Estimates, from a fitted model

Each compound, then its ML-estimated Debye temperature θ_D [K]
K2Si2Sb2O 206
In0.2Pd0.8Te2 196
ZnFe1.22Ga0.78O4 556
YRhBi 218
Nd3Bi10Pt6 168
Cu2.92Na0.08SbSe4 230
SmBiSSeO 217
ScSi2Os4 357
Hf6AgBi2 221
Sc3RhSi3 471
Al2Pd5 334
DyCuGe 336
H10SeC4O3 (space group P21/c) 297
Ba3ZrTl12Sn2 128
BiPd5 214
Cu2SiO4 479
TiNi1.47Pd0.05Al5 546
EuSbRh (space group Pnma) 210
CaCdGe2O6 416
PdB2 (space group Pmmn) 496
SrCu2As1.64Sb0.36 227
TbCo2Pt2N (space group I4/mmm) 287
NbTe2Pb (space group P-6m2) 146
PdSTe 216